Predictions of a model fitted to DFT (not simulated directly).

Sn(100) on YPO4(100) (zircon structure) | ML-r2SCAN+rVV10 (remark: this method failed a lab check) | work of interfacial separation per unit area 0.48 J m-2
tetragonal RaBe₂N₂ (#140) | ML-r2SCAN | static dielectric constant 15.4
MgS (Fm-3m), Mg migration by the vacancy mechanism, charge: 2, path: the easiest | ML-r2SCAN on a learned potential's paths | E_m 1.21 eV
interface of In₀.₁₈₇₅Al₀.₈₁₂₅As₀.₅P₀.₅ with In₀.₆₈₇₅Al₀.₁₈₇₅Ga₀.₁₂₅P on GaAs(001) | ML-HSE06+SOC (remark: this method failed a lab check) | conduction band offset (second layer relative to the first layer) 0.08 eV